TiNi on GaN(000-1)
functional: ML-r2SCAN with HSE06 band edges
remark: this method failed a lab check
n-SBH: 0.48 eV

C24H34N2O12 (P-1)
functional: ML-r2SCAN+rVV10
predicted bandgap energy: 3.06 eV

MgAu/β-Ga₂O₃(100) interface
functional: ML-r2SCAN with HSE06 band edges
remark: this method failed a lab check
n-SBH: 0.14 eV

amorphous Ta53Zr18Al17Hf12 oxide
functional: ML-r2SCAN+rVV10
remark: a learned potential made the glass
material density: 7.00 g/cm3

europium monoxide (EuO) (Pmmn, no. 59), (010)-oriented surface
functional: ML-r2SCAN meta-GGA
work function: 2.23 eV

non-crystalline Zr₀.₃₄Si₀.₃Hf₀.₂₅Ta₀.₁₁Ox
functional: ML-r2SCAN+rVV10
remark: a learned potential made the glass
Young's modulus E: 104 GPa

Ni₂PdP (Cmcm, no. 63)
functional: ML-r2SCAN, quasi-harmonic to first order
mean linear thermal expansion coefficient at room temperature from r2SCAN: 12.3 ppm/°C

Ca2LaPaO6 (P-1), (1-10) surface
functional: ML-r2SCAN meta-GGA
surface energy γ: 0.95 J/m²

Au₄ZnCd₃ (P4/mmm, no. 123), (103)-oriented surface
functional: ML-r2SCAN meta-GGA
work function: 4.48 eV

amorphous Mo87Ca13 oxide
functional: ML-r2SCAN meta-GGA
remark: a learned potential made the glass
static k value: 12.2

LaTh2CuSb2As2 (P1)
functional: ML-evGW0
predicted bandgap energy: 0.40 eV

KAlTe₂ (I4/mcm, no. 140)
functional: ML-r2SCAN meta-GGA
electron effective mass: 0.35 m_0

C11H9LiClN3S (P-1)
functional: ML-r2SCAN+rVV10
effective hole mass: 9.5 m_0

Li₄InO₂F₃ (R-3m, no. 166)
functional: ML-r2SCAN meta-GGA
high-frequency dielectric constant: 2.61

Ga₉B₄AsO₂₂ (Pnc2, no. 30)
functional: ML-r2SCAN+rVV10, averaged at 300 K
direction-averaged hole mass: 8.7 m_0

TiW₂O₆ (P4₂/mnm, no. 136)
functional: ML-r2SCAN meta-GGA
shear modulus of elasticity: 105 GPa

Ba₂Zr₂In₂BiPd₁₅ (P-1, no. 2)
functional: ML-r2SCAN meta-GGA
K_0: 87 GPa

Fe₂CoNi (P4/mmm, no. 123), (101)-oriented surface
functional: ML-r2SCAN meta-GGA
work function: 4.43 eV

Pt₁₃P₂ (P-1, no. 2)
functional: ML-r2SCAN meta-GGA
intraband plasma frequency: 3.57 eV

MoOF4 (I4)
functional: ML-r2SCAN meta-GGA
effective hole mass: 13.8 m_0

zirconium (Zr) (P6₃/mmc, no. 194), migration of the Zr interstitial, path: the easiest
functional: ML-r2SCAN on a learned potential's paths
diffusion barrier: 0.32 eV

non-crystalline Sn–Ge–Te (49 at.% Sn, 18 at.% Ge and 33 at.% Te)
functional: ML-r2SCAN+rVV10
remark: a learned potential made the glass
material density: 5.84 g/cm3

Mg2Ni3Si5 (R32)
functional: ML-r2SCAN meta-GGA
intrinsic resistivity at 300 K: 25.1 μΩ·cm

HfMg4Si3Pt10 (P1)
functional: ML-r2SCAN meta-GGA
shear modulus of elasticity: 59 GPa

non-crystalline Zr₀.₆₇Mg₀.₂La₀.₁₃Ox
functional: ML-r2SCAN meta-GGA
remark: a learned potential made the glass
static k value: 22.3

MgAg on Si(001)
functional: ML-r2SCAN meta-GGA
interface energy per unit area: 0.88 J/m²

Pt₂Si(101) [I4/mmm]/InS(100) [Pnnm] Schottky contact
functional: ML-r2SCAN+rVV10 with HSE06 band edges
remark: this method failed a lab check
n-SBH: 0.25 eV

calcium fluoride phosphate (Ca₅(PO₄)₃F) (P-1, no. 2)
functional: ML-r2SCAN meta-GGA
effective hole mass: 13.1 m_0

Li7Zn4InGe4S16 (P2), (11-1) surface
functional: ML-r2SCAN meta-GGA
surface energy γ: 0.44 J/m²

Sc₂TiB₄O (R-3m, no. 166)
functional: ML-r2SCAN meta-GGA
K_0: 214 GPa

Cr₃CoB₂ (Fmm2, no. 42), (001)-oriented surface
functional: ML-RPBE
RPBE E_ad(OH): -1.10 eV

beryllium telluride (BeTe) (P6₃mc, no. 186), Ga_Be defect, Δμ at the growth limit of lowest defect ΔH_f
functional: ML-r2SCAN with HSE06 band edges
remark: further charges may be stable
defect formation energy at mid-gap: 0.96 eV